Machine-learning estimates, not calculations

Within ML-r²SCAN+rVV10, the ScPO4(100) (zircon type)–Cu3Au(111) interface (remark: this method failed a lab check: a work of adhesion's change between two substrates) is found to have an interface separation energy of 0.6 J m⁻². SnTe(110) with a ZrTe(10-10) overlayer was studied in ML-r²SCAN+rVV10 (remark: this method failed a lab check: work of separation), where its work of separation per unit area equals 0.4 J m⁻². RuSi(110) with a trigonal SiO2(01-11) overlayer was studied in ML-r²SCAN+rVV10, where its work of separation per unit area equals 1.6 J m⁻². GaAs(110) with a TiS3(10-1) overlayer was studied in ML-r²SCAN+rVV10, where its work of separation per unit area equals 0.4 J m⁻².